Estimates, from a fitted model

For each compound: ML-estimated thermal conductivity [W/(m K)]; ML-estimated volume per atom [Å³]
BeCoP is 12.2 10.36
CsLi$_2$Br$_3$ is 0.63 29.2
SrFPbSbS3 is 0.72 23.8
CoH8Ti4I2O4 is 2.33 13.13
Gd3NbO7 is 0.99 13.64
Fe$_{1.96}$Mg$_{0.04}$SiO$_4$ is 2.97 10.84
CuAs$_2$ is 12.7 18.39
Ca$_3$Al$_2$Ga$_6$Ge$_3$Se$_{21}$ is 0.68 25.2
MgNiAs is 16.1 15.70
In$_2$Os is 7.6 19.15
PbSe$_{0.1}$S$_{0.9}$ is 1.34 26.4
Na$_4$TiO$_4$ is 2.43 13.98
Cu0.68Ag0.3In0.5Bi0.5Te2 is 0.70 29.7
Fe$_2$MoS$_6$ is 6.5 18.71
NbH is 48.1 10.17
Rb2CsAg4SnBr9 is 0.168 32.6
CaTb$_2$CuO$_5$ is 2.49 12.92
TiCoSb$_{0.65}$Sn$_{0.35}$ is 10.2 16.99
Cs$_2$SnO$_3$ is 1.34 21.8
Al$_{0.22}$Ga$_{0.78}$N is 33.3 11.24
GdZn$_4$B$_3$O$_{10}$ is 2.67 11.14
Rb0.1Na0.9LiS is 2.69 18.68
Sc$_6$PS$_5$ is 20.4 17.60
Rb$_{0.45}$Tl$_{0.5}$InS$_{0.25}$Te$_{1.75}$ is 0.346 34.3